Output of a DFT surrogate for real and hypothetical materials.

ML-r2SCAN+rVV10 run on Y2Ga2SeS4 (P-3) finished: κ_L (avg., isotopically pure, 300 K, r2SCAN-BTE) = 5.4 W m-1 K-1
ML-r²SCAN run on monoclinic Sr4B2O7 (P21/c), V_Sr^{0}, Sr-rich finished: energy of formation = 8.57 eV
ML-LDA run on As3TeO6 (P21/m), (20-1) surface finished: work function φ = 4.91 eV
ML-r²SCAN run on trigonal CuLi3Nb4O8 (P-3m1) finished: modulus of rigidity = 93 GPa
ML-r²SCAN run on amorphous SiO2–HfO2 dielectric stack incorporating an interlayer of thallium oxide (remark: a learned potential made the glass; this method failed a lab check; the HfO2 is largely crystalline) finished: gate threshold voltage shift = -1.157 V
ML-r2SCAN+rVV10 with HSE06 band edges run on GaAs(110) with a CaNb2O6(010) overlayer finished: ΔE_v (CaNb2O6 relative to GaAs) = -4.02 eV
ML-r2SCAN+rVV10 with HSE06 band edges run on Cu2HgSiBi4(110) [I-42m] with a KNdTe2(10-11) overlayer (remark: 4f levels left out) finished: ΔE_v (KNdTe2 relative to Cu2HgSiBi4) = -0.80 eV
ML-r²SCAN run on a-Fe57Al16Co14Hf13 (remark: a learned potential made the glass) finished: mass density ρ_m = 8.41 g/cm3